# Estimates from a network trained on simulations for known or invented materials

Task: estimate the ML-r2SCAN+rVV10 result for HfTe2(0001)/BaTe3(100).
Answer: shortest distance across 3.5 Å

Q: What does ML-r2SCAN+rVV10 give for hexagonal La(0001)/Sr3Ti2O7(001)?
A: The shortest distance across is 2.4 Å.

Q: What does ML-r2SCAN+rVV10 give for PbSe(100)/Au(111)?
A: The shortest distance across is 2.7 Å.

Q: What does ML-r2SCAN+rVV10 give for Ag(111)/Sb2Te(0001)?
A: The shortest distance across is 2.8 Å.

Task: estimate the ML-r2SCAN+rVV10 result for BaSnO3(100)/Si3Ge(110) [diamond structure (100)].
Answer: shortest distance across 1.7 Å

Q: What does ML-r2SCAN+rVV10 give for Pmc21 ScAlN2(010) [wurtzite (10-10)] on Pmc21 AlInN2(010) [wurtzite (10-10)]?
A: The shortest distance across is 2.2 Å.

Q: What does ML-r2SCAN+rVV10 give for MgSb2O6(001)/tetragonal ZrSe2(101)?
A: The shortest distance across is 2.0 Å.

Q: What does ML-r2SCAN+rVV10 give for P63/mmc Ti(0001) on R-3m GeSb2Te4(0001)?
A: The shortest distance across is 2.7 Å.

Task: estimate the ML-r2SCAN+rVV10 result for Cs2PtCl6(111)/CaSO4(100).
Answer: shortest distance across 3.0 Å

Task: estimate the ML-r2SCAN+rVV10 result for AlN(10-10)/Sb2Te(0001).
Answer: shortest distance across 2.3 Å

Q: What does ML-r2SCAN+rVV10 give for Pm-3m ScRh3(110) on Fd-3m C(111), fit 2?
A: The shortest distance across is 2.0 Å.

Q: What does ML-r2SCAN+rVV10 give for Ca3SnO(110)/SrGeTeO6(11-22)?
A: The shortest distance across is 2.1 Å.

Q: What does ML-r2SCAN+rVV10 give for trigonal GeO2(10-10)/SnO2(100)?
A: The shortest distance across is 1.8 Å.

Task: estimate the ML-r2SCAN+rVV10 result for Li(110)/Pb2OClF(001).
Answer: shortest distance across 1.9 Å

Task: estimate the ML-r2SCAN+rVV10 result for F-43m CdSe(100) on Pm-3m BaSnO3(110), fit 2.
Answer: shortest distance across 2.2 Å

Q: What does ML-r2SCAN+rVV10 give for P2O5(100)/TiSi(110)?
A: The shortest distance across is 2.1 Å.